Estimated by a model fitted to DFT

surrogate r2SCAN+rVV10 run on P6/mmm YGa2(10-11) on Cmcm Pd3S(001) finished: work of separation = 2.87 J/m^2